A fitted model's guesses for real and hypothetical materials (not simulated directly).

| Crystal | Space group | Functional | V/N [Å³ per atom] |
|---|---|---|---|
| Li2CuSn | F-43m, cubic | ML-r²SCAN | 15.2 |
| FeHgSn2 | P-6m2, hexagonal | ML-r²SCAN | 22.7 |
| CaSe2(AsO4)2 | C2/c, monoclinic | ML-r2SCAN+U | 15.9 |
| FrCsPd2I2O12 | P312 | ML-r²SCAN | 18.4 |
| Sc3IrPd2Sn3 | Pnnn, orthorhombic | ML-r²SCAN | 19.5 |
| Y3IrAl3Sn2 | Imm2 | ML-r²SCAN | 22.1 |
| Na3IrP | P1, triclinic | ML-r²SCAN | 22.9 |
| TiFe4Si4 | I4_1/amd, tetragonal | ML-r²SCAN | 11.7 |
| Mn6WCr | Cmmm | ML-r²SCAN | 13.9 |
| MgVRh4Al2 | P4/mmm, tetragonal | ML-r²SCAN | 13.8 |
| Mo2FePt3 | P4/mmm | ML-r²SCAN | 14.7 |
| MnTl3In4Tc2Sn8 | P4/mmm, tetragonal | ML-r2SCAN+rVV10 | 24.8 |
| Pd6AlCu | I4/mmm, tetragonal | ML-r²SCAN | 14.3 |
| ordered Hf0.25Ti0.75FeAs0.25Sb0.75 | P-4m2, tetragonal | ML-r²SCAN | 16.2 |
| ThMg4Cu | Pmma | ML-r²SCAN | 22.5 |
| CaMg2AsP | P4/mmm, tetragonal | ML-r²SCAN | 22.4 |